Machine-learning estimates for materials that may not exist

[ML-DFT (r2SCAN)] Zr (P63/mmc), dilute Hf solute: impurity solution energy relative to its pure element = 0.12 eV
[ML-r²SCAN+rVV10] amorphous Mg89Ti11 oxide (remark: a learned potential made the glass): density = 3.05 g/cm3
[ML-GW (G₀W₀@r²SCAN)] TlCuSrNb6Cl18 (R3, No. 146): estimated bandgap energy = 1.90 eV
[ML-r²SCAN+rVV10] NaMnMoO5 (Cm): estimated bandgap energy = 1.03 eV